Li6MgTe4 (R-3m) was studied in ML-r²SCAN+rVV10, where its predicted band gap equals 2.72 eV.